# Learned estimates of DFT results for materials that may not exist (not calculations)

1. Ir(001) on AlPO4(10−12) (berlinite structure): ML-r2SCAN+rVV10 (remark: this method failed a lab check) work of separation 0.91 J/m²
2. BaLaSb (space group P4/nmm): ML-r2SCAN+rVV10 predicted E_gap 0.00 eV
3. Mg(0001)/1L SnS₂: ML-r2SCAN+rVV10 rigid work of separation 7.94 J/m²
4. NiZn₃ (space group P6₃/mmc): ML-r²SCAN predicted E_gap 0.00 eV